Learned estimates of DFT results for materials that may not exist (not simulated directly)

ML-r2SCAN+rVV10 gives bilayer BiSe2O5(OH) (remark: this method failed a lab check) a work of adhesion (Wad) of 0.300 J m-2. ML-r2SCAN+rVV10 gives bilayer ZrTe2 (remark: this method failed a lab check) a work of adhesion (Wad) of 0.323 J m-2. ML-r2SCAN+rVV10 gives 2L-Re3Se4Cl (remark: this method failed a lab check) a work of adhesion (Wad) of 0.339 J m-2. ML-r2SCAN+rVV10 predicts that 2L-SnC2N2Se2 (remark: this method failed a lab check) has a work of adhesion (Wad) of 0.258 J m-2.